ML-r2SCAN+D3 gives non-crystalline GaGeSiTeS (atomic ratio Ga:Ge:Si:Te:S = 9:27:9:25:30) (remark: a learned potential made the glass) a ΔEf of -0.23 eV atom⁻¹.